Q: What does ML-DFT (r2SCAN) give for Al<sub>5</sub>TlAgSn<sub>2</sub>P<sub>3</sub>O<sub>20</sub> (R-3m) (temperature: 300)?
A: The direction-averaged phonon thermal conductivity of the isotopically pure crystal at 300 K from the Boltzmann transport equation with r2SCAN is 2.75 W/mK.